crystal; theory; remark; n-type barrier height [eV]
tetragonal NiSi3P4(100) with a CsCl-type ThTe(100) overlayer; ML-r2SCAN+rVV10 with HSE06 band edges; this method failed a lab check; 0.44
orthorhombic YBO3(100) with a tetragonal Hf5Te4(110) overlayer; ML-r2SCAN+rVV10 with HSE06 band edges; this method failed a lab check; 2.42
InSe(0001) [P6_3/mmc] with a rutile IrO2(110) overlayer; ML-r2SCAN+rVV10 with HSE06 band edges; this method failed a lab check; 0.60
I-43d Cu15Si4(100) on P63mc CdS(10-10); ML-r2SCAN+rVV10 with HSE06 band edges; this method failed a lab check; 0.36
monoclinic HfSe3(10-1) with a tetragonal Nb4O5(100) overlayer, lattice match 3; ML-r2SCAN+rVV10 with HSE06 band edges; this method failed a lab check; 0.47
cubic ZnSe(100) with a cubic HoTl(100) overlayer; ML-r2SCAN+rVV10 with HSE06 band edges; "this method failed a lab check; 4f levels left out"; 0.85
hexagonal InGaO3(11-20) with a cubic TiRu(100) overlayer, lattice match 2; ML-r2SCAN+rVV10 with HSE06 band edges; this method failed a lab check; -0.16
Im-3m Mo(100) on Immm K2PtS2(001); ML-r2SCAN+rVV10 with HSE06 band edges; this method failed a lab check; 0.48
SiC(100) [F-43m] with a L12 Ni3Si(100) overlayer; ML-r2SCAN+rVV10 with HSE06 band edges; this method failed a lab check; 0.63
cubic GaAs(110) with a trigonal Sb2Te(0001) overlayer; ML-r2SCAN+rVV10 with HSE06 band edges; this method failed a lab check; 0.82
Fm-3m Rh(111) on Cmce BaB2Se6(001); ML-r2SCAN+rVV10 with HSE06 band edges; this method failed a lab check; 1.46
orthorhombic RuAs2(010) with a cubic TmMg(111) overlayer; ML-r2SCAN+rVV10 with HSE06 band edges; "this method failed a lab check; 4f levels left out"; 0.06
tetragonal AgGaSe2(110) with an antiperovskite Ti3InN(100) overlayer, lattice match 3; ML-r2SCAN+rVV10 with HSE06 band edges; this method failed a lab check; 0.16
tetragonal PrSF(001) with an α2-Ti3Al(0001) overlayer; ML-r2SCAN+rVV10 with HSE06 band edges; "this method failed a lab check; 4f levels left out"; -0.30
triclinic HfZrO4(101) [baddeleyite (-101)] with a tetragonal CoSn2(100) overlayer; ML-r2SCAN+rVV10 with HSE06 band edges; this method failed a lab check; 1.68
tetragonal ZnF2(100) with a monoclinic Ta6S(10-1) overlayer; ML-r2SCAN+rVV10 with HSE06 band edges; this method failed a lab check; 1.03
P42/mnm IrO2(110) on R-3 ZnTiO3(10-14); ML-r2SCAN+rVV10 with HSE06 band edges; this method failed a lab check; 2.17
monoclinic As2Te3(001) with a hexagonal TaB2(10-12) overlayer; ML-r2SCAN+rVV10 with HSE06 band edges; this method failed a lab check; 0.16
cubic KZnF3(110) with a hexagonal TaS2(0001) overlayer, lattice match 2; ML-r2SCAN+rVV10 with HSE06 band edges; this method failed a lab check; 3.21
SiO2(100) [I-42d] with an antifluorite Ir2P(100) overlayer; ML-r2SCAN+rVV10 with HSE06 band edges; this method failed a lab check; 3.63
chalcopyrite AgGaTe2(101) with a trigonal ZrTe2(0001) overlayer, lattice match 2; ML-r2SCAN+rVV10 with HSE06 band edges; this method failed a lab check; 0.86
tetragonal CuAlSe2(101) with an orthorhombic BaAg2(011) overlayer; ML-r2SCAN+rVV10 with HSE06 band edges; this method failed a lab check; 0.70
fluorite ThO2(111) with a hexagonal TaB2(0001) overlayer, lattice match 2; ML-r2SCAN+rVV10 with HSE06 band edges; this method failed a lab check; 1.72
rhombohedral Al2O3(0001) with a hcp Tl(10-10) overlayer; ML-r2SCAN+rVV10 with HSE06 band edges; this method failed a lab check; 4.61